Approximate values from a learned model for known or invented materials (not first-principles results).

At the ML-DFT (r2SCAN) level, ScCo/InP(001) shows a specific interface energy γ_i of -0.6 J m-2.

According to ML-r²SCAN+rVV10 with HSE06 band edges, Li_Cd in Ag1 Cd1 Cu1 Ge1 Se4 (No. 82) (at the allowed chemical potentials that minimize its formation energy) (remark: further charges may be stable) has a formation energy (E_F = E_g/2) of 0.3 eV.

According to ML-r²SCAN+rVV10, monolayer ZrS3 on TiS2 has an unrelaxed work of separation W_sep of 0.3 J m-2.

According to ML-HSE06 + spin-orbit coupling, the InGaAs (In fraction 0.3125)/Zn0.125Mg0.875S0.3125Se0.6875 heterojunction on a (001) In0.375Ga0.625As substrate (remark: this method failed a lab check) has a hole barrier from In0.3125Ga0.6875As into Zn0.125Mg0.875S0.3125Se0.6875 of 1.8 eV.

At the ML-r²SCAN+rVV10 level, Ir(111) on ZrN(001) (rock salt structure) (remark: this method failed a lab check) shows an ideal work of separation of 3.9 J m-2.

According to ML-hybrid DFT (HSE06), C vacancy in GaAl15C8S8 (P3m1) (remark: further charges may be stable) has a (-1/0) CTL above the VBM of 2.2 eV.

According to ML-DFT (r2SCAN), V_Cu⁰ in Ag1 Cu1 Hg1 S4 Ti1 (No. 82) (at the Cu-rich extreme) has a formation enthalpy of 0.9 eV.

According to ML-DFT (r2SCAN), V_O⁰ in Au1 La2 Nb4 O15 Pb2 (No. 13) (at the O-rich extreme) has a formation enthalpy of 4.1 eV.

At the ML-DFT (r2SCAN) level, V_N⁰ in Ac1 Be1 Ce1 N3 (No. 11) (at the N-rich extreme) shows a formation enthalpy of 2.0 eV.

According to ML-DFT (r2SCAN), a (010)-oriented surface of La1 Mg2 O6 Ta1 (No. 14) (from the bulk band edges) has a valence band maximum below the vacuum level of 6.8 eV.

According to ML-r²SCAN+rVV10, Br1 Ca3 In1 S4 (No. 140) has an electron band mass of 0.5 m_0.

At the ML-DFT (r2SCAN) level, Au5 Ca4 Sr1 (No. 123) shows a bulk modulus K of 53 GPa.